Surrogate-model predictions:

Q: What does ML-r²SCAN give for cubic Ti5ZrLaSbP2 in #221?
A: The shear modulus is 58 GPa.

Q: What does ML-r²SCAN give for monoclinic Cu4PdSi in #12?
A: The shear modulus is 43.8 GPa.

Task: estimate the ML-r²SCAN result for LuScRh2 in Fm-3m.
Answer: shear modulus 53 GPa

Q: What does ML-r²SCAN+rVV10 give for Ta7Te12 in C2/m?
A: The shear modulus is 29.7 GPa.